Calculated results with some random noise added

compound; symmetry; case; theory; kinetic barrier to long-range diffusion (along [0 0 1]) [eV]
TiO2; P42/mnm; migration of interstitial Ga, rutile, charge +3; approximate r2SCAN; 0.14